Sr3SiO5 (tristrontium silicate) (space group P4/ncc) by ML-r2SCAN0 → ε∞ 3.0
BaAl2Se6 (space group Cmce) by ML-r²SCAN → enthalpy of formation -1.1 eV per atom
Pb3Bi2S6 (space group Cmcm) by ML-r2SCAN+rVV10 (remark: without LO-TO splitting) → highest phonon wavenumber at q = 0 (without LO–TO splitting) 281 cm-1
cubic MgAu(110) on a hexagonal AlN(10-10) substrate, lattice match 2 by ML-r2SCAN+rVV10 with HSE06 band edges (remark: this method failed a lab check) → φBn 3.0 eV